Wherever a method is named below, the value is a machine-learned estimate of what it would give, not a calculation or measurement. Some random noise has been added.

ML-predicted HSE06 predicts the binding energy (positive if they attract) (between neutral defects) for Al on W's site next to P on Se's site in 2H-WSe2 (P63/mmc) to be -0.1 eV.
Going by ML-predicted HSE06, the association energy for neutral defects (isolated defects minus complex) for the Nb_Ge–Sb_O pair in rutile germania should be 0.3 eV.
We report the ML-predicted HSE06 binding energy (positive if they attract) (between neutral defects) for a S substitutional on O adjacent to interstitial C in quartz-type GeO2 as -0.5 eV.
Our ML-predicted HSE06 estimate of the pair binding energy (neutral charge states, negative if unbound) for an added oxygen atom on top of the layer as a nearest neighbour of the tin-on-W substitution in single-layer WSe2 is 1.0 eV.
Note that the ML-predicted HSE06 pairing energy (isolated neutral defects minus neutral pair, positive if bound) for the nearest-neighbour configuration of the Bi_W substitutional defect and a single S vacancy in single-layer WS2 is 1.7 eV.
Result for the Zn(Ga)–Cᵢ complex in CuAu-I ordered In₀.₅Ga₀.₅As (ordered alloy structure), ML-predicted HSE06 level, complex binding energy (energy released on pairing) for neutral pair from neutral constituents: about 0.94 eV.
Evaluating the pairing energy (neutral pair from neutral constituents, energy released on pairing) for a B-on-Ce substitution adjacent to the Pd interstitial in ceria (CeO<sub>2</sub>) (Fm-3m) with ML-predicted HSE06 gives 3.8 eV.
Our ML-predicted HSE06 estimate of the binding energy Eb (energy cost of separating the pair) for neutral pair from neutral constituents for a vacancy of Zr next to interstitial F in HfZrO4 (Pc, an ordered alloy) is 2.2 eV.
With exchange and correlation described by ML-predicted HSE06, the pairing energy for neutral pair from neutral constituents (> 0 is attractive) for the complex formed by a nickel atom occupying an aluminum lattice site and a sulfur interstitial in AlN is about 3.72 eV.
The ML-predicted HSE06 functional places the pair binding energy for neutral defects (isolated defects minus complex) for a Mn interstitial defect adjacent to a F-on-O substitution in anatase TiO2 (I41/amd, no. 141) at about -0.45 eV.
With the ML-predicted HSE06 functional, the E_bind for neutral defects (positive if bound) for H on O's site next to N on O's site in rutile TiO2 (P42/mnm) works out to 0.4 eV.
